ML-r²SCAN+rVV10 with HSE06 band edges predicts that a F_Se center in Bi2Hg3In2Zn3Se11 (P2_1) (in the growth that favours it most) (remark: further charges may be stable) has a defect formation enthalpy with the Fermi energy at midgap of 0.9 eV.